formula & functional & remark & interfacial cleavage energy [J m-2] \\
\hline
La (111) on top of HfN (001) (rock salt type) & ML-r2SCAN+rVV10 & this method failed a lab check & 2.17 \\
Co(0001) on Re-ended ReB2(0001) (rhenium diboride structure) & ML-r2SCAN+rVV10 & this method failed a lab check & 5.03 \\
Y (0001) on top of Ta-ended Ta$_{2}$AlC (0001) (211 MAX type) & ML-r2SCAN+rVV10 & this method failed a lab check & 3.34 \\
AgMg(110) on BiOCl(001) (matlockite structure) & ML-r2SCAN+rVV10 & this method failed a lab check & 0.38 \\
Sb (0001) on top of Al-ended Ti$_{3}$AlC$_{2}$ (0001) (312 MAX type) & ML-r2SCAN+rVV10 & this method failed a lab check & 0.84 \\
Pd(111) on Pd2Si(11−21) (Fe2P structure) & ML-r2SCAN+rVV10 & this method failed a lab check & 3.64 \\
TiN (001) on top of Ru-ended RuSi (111) (caesium chloride type) & ML-r2SCAN+rVV10 & this method failed a lab check & 2.09 \\
Rh(001) on Ti-ended Ti2SnC(0001) (211 MAX structure) & ML-r2SCAN+rVV10 & this method failed a lab check & 6.30 \\